crystal	space group	case	theory	remark	result
Zr2Mn3Be14	R-3m	(10-11) surface	ML-PBEsol	-	E_vac − EF 4.24 eV
a-Ge₂₉Si₅₈Te₁₃	-	-	ML-r2SCAN+rVV10	a learned potential made the glass	E 78 GPa
hafnium(101̄1) (P6₃/mmc) on top of cadmium chloride (0001) (R3̄m), fit 2	-	-	ML-r2SCAN+rVV10 with HSE06 band edges	this method failed a lab check	Schottky barrier Φn 0.54 eV
SAs	Cmce	-	ML-r2SCAN+rVV10	-	CBM effective mass 0.48 m₀
a-S₄₇Sb₁₉Se₁₅Te₁₉	-	-	ML-r2SCAN	a learned potential made the glass	dielectric constant κ (static) 19.4
Ba4CoV2O10	Cmce	-	ML-r2SCAN+U	-	CBM effective mass 6.6 m₀
tetragonal SrIr₂Sb₂	P4/nmm	-	ML-r2SCAN	-	resistivity ρ at 300 K 49 μΩ cm
magnesium titanate (101̄4) covered by iridium(111)	-	-	ML-r2SCAN+rVV10 with HSE06 band edges	-	Schottky barrier Φn 1.64 eV
orthorhombic La₃Cu₂O₇	Cmcm	(130) face	ML-r2SCAN+U	-	specific surface energy 1.02 J/m²
W5MnIr6	Pmm2	neutral Mn vacancy, Mn-rich	ML-r2SCAN	-	formation energy E_f 2.79 eV
β-Al₀.₂₅In₀.₅Ga₁.₂₅O₃/β-Al₁.₅In₀.₂₅Ga₀.₂₅O₃ heterojunction, pseudomorphic on β-Ga₂O₃(001)	-	-	an ML model of a dielectric-dependent hybrid with spin–orbit coupling	this method failed a lab check	ΔEv (first layer relative to the second layer) 0.48 eV
amorphous Si81Co13Ba6 oxynitride with 77% N	-	-	ML-r2SCAN+rVV10	a learned potential made the glass	mass density 3.41 g/cm^3
trigonal Ba₂Ta₅Ga₃Ge₂	P31m	-	ML-r2SCAN+rVV10	-	formation energy from the elements -0.30 eV/atom
orthorhombic Y₄PtTe₃	Cmmm	-	ML-r2SCAN+rVV10	-	G 33.1 GPa
AuSn(101̄1) (P6₃/mmc) on top of germanium selenide (100) (Pnma)	-	-	ML-r2SCAN+rVV10 with HSE06 band edges	this method failed a lab check	Schottky barrier Φn 0.71 eV
In0.25Al0.375Ga0.375As/In0.375Ga0.625P on InP(001)	-	-	ML-HSE06 with spin–orbit coupling	this method failed a lab check	ΔEc (second layer relative to the first layer) 0.07 eV
Cr2WO6	P42/mnm	temperature: 300	ML-r2SCAN	-	r2SCAN-BTE orientationally averaged lattice thermal conductivity at 300 K in the isotopically pure limit 26.4 W m⁻¹ K⁻¹
cubic V₂GaO₄	Fd3̄m	(210) face	ML-r2SCAN	-	specific surface energy 1.69 J/m²
Hf3Ge2 on AlGaN2(000-1)	-	-	ML-r2SCAN	-	γ_int 0.35 J/m²
Pd5B2 on Si(111), with segregated Y	-	-	ML-r2SCAN	-	γ_int -0.48 J/m²
monoclinic Cu₃AuZn₂	C2/c	-	ML-PBEsol	-	formation energy from the elements -0.12 eV/atom
orthorhombic Y₂Bi₃Pt	Fmm2	-	ML-r2SCAN	-	ωp 3.70 eV
orthorhombic Na₂CdSi₂O₆	Pmn2₁	-	ML-r2SCAN	-	CBM effective mass 0.50 m₀
YAu on AlAs(110)	-	-	ML-r2SCAN with HSE06 band edges	this method failed a lab check	Schottky barrier Φn 0.61 eV
tetragonal Y₅Sc₄Al₅In₆N₂₀	I4̄m2	(100) face	ML-r2SCAN+rVV10	-	specific surface energy 1.74 J/m²
rhombohedral Li₄CaSb₂	R3̄m	antimony on the calcium site (SbCa)	ML-HSE06	further charges may be stable	acceptor ionization energy (0/1−) 0.64 eV
orthorhombic RbLiIn₂I₈	Cmc2₁	-	ML-r2SCAN+rVV10	-	mh 2.34 m₀
tetragonal Ag₄ZnF₆	P4/mnc	-	ML-HSE06	-	predicted band gap 2.44 eV
aluminum nitride (0001̄)/ZrCu₅ interface	-	-	ML-r2SCAN with HSE06 band edges	this method failed a lab check	Schottky barrier Φn 2.40 eV
In0.625Ga0.375As/Cd0.125Mg0.875S0.5Se0.5 on InAs(001)	-	-	ML-HSE06 with spin–orbit coupling	this method failed a lab check	ΔEc (second layer relative to the first layer) 1.17 eV
NdSc2Ta6ZnGa7	Immm	(010) surface	ML-r2SCAN	-	specific surface energy 1.74 J/m²
triclinic Nb₂SiAg₂Au₅	P1	-	ML-PBEsol	-	G 42.5 GPa